Formula & Symmetry & Case & Theory & Remark & Result \\
\hline
amorphous SiO2/HfO2 with an oxide layer of 75% Te and 25% Y & - & - & ML-DFT-r2SCAN & a learned potential made the glass; this method failed a lab check; the HfO2 is largely crystalline & threshold voltage shift -0.692 V \\
cobalt copper beryllium germanide (Co$_3$Cu$_2$BeGe$_3$) & #193 & (10-11)-oriented surface & ML-DFT-r2SCAN & - & electron work function 4.63 eV \\
Re$_3$Os on an amorphous HfO$_2$ substrate & - & - & ML-DFT-r2SCAN & a learned potential made the glass; this method failed a lab check & effective metal work function 4.20 eV \\
Nb$_{0.58}$La$_{0.28}$P$_{0.14}$O$_{2.22}$ glass & - & - & ML-r2SCAN+rVV10 & a learned potential made the glass & energy of formation ΔE$_f$ -3.09 eV/atom \\